Surrogate-model predictions

When CuAlSe2(110) on MgSc2S4(110) is calculated with surrogate r2SCAN+rVV10, the work of separation is 0.69 J/m².
We ran surrogate r2SCAN+rVV10 on fluorite-type CaF2(110) covered by Be(0001) (remark: this method failed a lab check: a work of adhesion's change between two substrates) and found that its work of separation is 0.35 J/m².
When NaInS2(10-14) on Cu3VSe4(100) is calculated with surrogate r2SCAN+rVV10, the work of separation is 0.79 J/m².
We ran surrogate r2SCAN+rVV10 on fcc Co(110) on Sr3GeO(100) (remark: this method failed a lab check: work of separation) and found that its work of separation is 1.57 J/m².
When BaAg2(011) on RuB2(100) is calculated with surrogate r2SCAN+rVV10, the work of separation is 1.95 J/m².
When LaAsTe(001) on MgI2(01-11) is calculated with surrogate r2SCAN+rVV10, the work of separation is 0.75 J/m².
We ran surrogate r2SCAN+rVV10 on SiC(11−20) (4H type) covered by Ba(110) (remark: this method failed its lab check) and found that its work of separation is 1.9 J/m².
When C2/m CuAl(10-1) on Fm-3m NaCl(100) is calculated with surrogate r2SCAN+rVV10 (remark: this method failed a lab check: work of separation), the work of separation is 0.48 J/m².
We ran surrogate r2SCAN+rVV10 on Pm-3m LaB6(111) on Fm-3m ScB12(111) and found that its work of separation is 3.61 J/m².
When rock salt-type SrO(001) covered by Ce(001) is calculated with surrogate r2SCAN+rVV10 (remark: this method failed a lab check: a work of adhesion's change between two substrates), the work of separation is 1.1 J/m².
When CdSnAs2(100) on cubic CdS(110) is calculated with surrogate r2SCAN+rVV10, the work of separation is 0.48 J/m².
When CuS2(110) on AlAs(110) is calculated with surrogate r2SCAN+rVV10 (remark: this method failed a lab check: work of separation), the work of separation is 1.19 J/m².